According to ML-r²SCAN+rVV10, Cs3Pb2Cl7 (I4/mmm) has a hole mass of 0.3 m_e.
At the ML-r²SCAN+rVV10 level, ScBaLiS3 (Cmcm) shows a hole mass of 0.8 m_e.
According to ML-r²SCAN+U+rVV10, Mn3Na6Cl14 (P3) has a hole mass of 19 m_e.
According to ML-r²SCAN+U+rVV10, TiBrCl2 (Amm2) has a hole mass of 5 m_e.